- amorphous SiO₂/HfO₂ gate stack with 50% La–50% Zr oxide dipole layer: ML-r²SCAN (remark: a learned potential made the glass; this method failed a lab check; the HfO2 is largely crystalline) ΔVth -0.400 V